Neural-network predictions for real and hypothetical materials (not simulated directly):

compound	space group	system	method	remark	E_vac − E_VBM [eV]
Lu2Mg3O6	Cmc21	(110) surface, from the bulk band edges	ML-HSE06 hybrid DFT	-	6.14
CeBr3	P63/m	(11-20) surface, from the bulk band edges	ML-HSE06 hybrid DFT	-	7.64
triclinic Mg2 N3 V1	#2	(113) facet, from the bulk band edges	ML-HSE06 hybrid DFT	-	5.24
triclinic C9H13Ga	#2	(011) facet, from the bulk band edges	ML-r2SCAN meta-GGA	-	5.08
Pt2TiS6	C2/m	(20-3) surface, from the bulk band edges	ML-r²SCAN+rVV10	-	6.10
Y2WO3(SeO3)3	P-1	(12-1) surface, from the bulk band edges	ML-r2SCAN meta-GGA	-	7.34
BaPb2F6	Immm	(011) surface, from the bulk band edges	ML-HSE06 hybrid DFT	-	7.45
hexagonal Cs1 Li2 P1	#187	(10-10) facet, from the bulk band edges	ML-HSE06 hybrid DFT	-	2.29
orthorhombic magnesium orthosilicate (Mg2SiO4)	#62	(211) facet, from the bulk band edges	ML-HSE06 hybrid DFT	-	8.31
trigonal Hg1 Te5 Zn4	#156	(11-20) facet, from the bulk band edges	ML-r2SCAN meta-GGA	-	5.08
triclinic C12H12Br2N2Zn	#2	(011) facet, from the bulk band edges	ML-r²SCAN+rVV10	-	6.10
monoclinic Ba2 O6 Sb1 Ta1	#12	(001) facet, from the bulk band edges	ML-r2SCAN meta-GGA	-	3.51
monoclinic Ho1 K1 O3 Pd1	#12	(201) facet, from the bulk band edges	ML-HSE06 hybrid DFT	4f levels left out	4.85
Rb2Cr2UO10	P-1	(010) surface, from the bulk band edges	ML-r2SCAN meta-GGA	-	7.20
Ba4MgGe2N6	Fddd	(001) surface, from the bulk band edges	ML-HSE06 hybrid DFT	-	2.53
orthorhombic Cu2 Ge1 Hg1 Te4	#31	(120) facet, from the bulk band edges	ML-r2SCAN meta-GGA	-	4.71
NaGaSe2	P-4m2	(110) surface, from the bulk band edges	ML-r²SCAN+rVV10	-	5.12
orthorhombic Cr1 Na5 O4	#31	(101) facet, from the bulk band edges	ML-HSE06 hybrid DFT	-	2.84
orthorhombic C7H4Cu2N6	#19	(011) facet, from the bulk band edges	ML-HSE06 hybrid DFT	-	6.02
Sr2LaNbO6	P21/c	(100) surface, from the bulk band edges	ML-HSE06 hybrid DFT	-	6.32
monoclinic In1 Se1 Te1	#14	(11-1) facet, from the bulk band edges	ML-HSE06 hybrid DFT	-	5.52
hexagonal Al1 O5 Rh1 Zr1	#186	(10-10) facet, from the bulk band edges	ML-HSE06 hybrid DFT	-	6.32
NdPmF6	P321	(10-10) surface, from the bulk band edges	ML-r2SCAN meta-GGA	4f levels left out	9.15
monoclinic Al1 Mo1 O12 P3	#14	(010) facet, from the bulk band edges	ML-HSE06 hybrid DFT	-	10.10